Na3ScCu2Se2O10 (#82) / ML-r²SCAN+U / distance to the next conduction band of its spin 1.02 eV